Estimated by a model fitted to DFT

[ML-estimated HSE06] diamond cubic Si in Fd-3m, Pd atom occupying a Si site beside substitutional As on the Si sublattice (remark: shallow levels aren't counted): +1/0 charge-state transition energy above the VBM = 0.55 eV
[ML-HSE06] monoclinic ZrO2 in P21/c, As_Zr-Cl_O pair (remark: shallow levels aren't counted): transition level above valence band (+2/0) = 3.07 eV
[ML-HSE06] beta-SiC, nearest-neighbour pair of Bi substituting for Si and a single P atom replacing Si (remark: shallow levels aren't counted): +2/0 level relative to the VBM = 2.12 eV
[ML-estimated HSE06] germanium, Sb substituting for Ge immediately neighbouring a single C atom replacing Ge (remark: shallow levels aren't counted): 0/-1 level, VBM-referenced = 0.67 eV
[ML-HSE06] crystalline InGaZnO4, with Ga and Zn ordered in rows, Li_In-W_In pair (remark: shallow levels aren't counted): E(+2/+1) − E_VBM = 0.17 eV
[estimated HSE06] diamond, complex of the Ni_i defect and Mg on the C sublattice at nearest-neighbour separation (remark: shallow levels aren't counted): +1/0 level, VBM-referenced = 1.57 eV
[surrogate HSE06] orthorhombic Si2N2O, S_N-Sr_Si pair (remark: shallow levels aren't counted): thermodynamic +1/0 level above the valence band = 1.45 eV
[ML-estimated HSE06] fluorite CeO2, nearest-neighbor pair of a cerium atom at an interstitial site and yttrium in place of one cerium atom (remark: shallow levels aren't counted): position of the +2/+1 level above the VBM = 3.19 eV